Estimated by a model fitted to DFT

## Pm-3m ScAl3(111) on P4/nmm PrOI(001)
surrogate r2SCAN+rVV10 results
remark: this method failed a lab check: work of separation
ideal work of separation (W$_{sep}$): 0.27 J/m^2